A machine-learned model estimated all of the following values to approximate the stated functional; they are not calculations or measurements. Some random noise has been added.

Property: binding energy (positive if they attract) (between neutral defects); system: Mn on Si's site next to interstitial Cu in diamond cubic Si (Fd-3m); surrogate HSE06 hybrid DFT value: 1.9 eV.
Density functional theory with surrogate HSE06 hybrid DFT puts the trapping energy (energy released when the neutral cluster binds one more neutral interstitial) for a single N interstitial bound to the vacancy-dopant cluster SbV in Si at 3.7 eV.
Going by surrogate HSE06 hybrid DFT, the binding energy of the complex (energy released on pairing) for neutral pair from neutral constituents for a nearest-neighbor O_{Ge}–P_{Si} pair in zinc-blende Si0.5Ge0.5 (F-43m, chemically ordered alloy) should be about 1.1 eV.
If surrogate HSE06 hybrid DFT is used for Ge containing the N_i defect attached to a vacancy with one Te on neighbouring lattice sites (remark: all defects neutral), the resulting incremental interstitial binding energy is 2.96 eV.
Surrogate HSE06 hybrid DFT | a Be dopant on a Si site next to a Sn dopant on a Si site in zinc blende Si₀.₅Ge₀.₅ (long-range-ordered alloy) | complex binding energy for neutral pair from neutral constituents (positive = bound) | 0.16 eV
Checked the surrogate HSE06 hybrid DFT complex binding energy (isolated defects minus complex) for neutral defects for interstitial Co next to interstitial Cu in zinc-blende SiGe (F-43m, an ordered alloy) and got about 0.7 eV.
Entry for a pair made of a substitutional beryllium atom and a molybdenum interstitial in α-Ge: surrogate HSE06 hybrid DFT association energy (isolated defects minus complex) for neutral defects = 2.02 eV.
If surrogate HSE06 hybrid DFT is used for Se at a substitutional site neighboring interstitial Ag in Ge, the resulting binding energy (positive if they attract) (between neutral defects) is 0.9 eV.
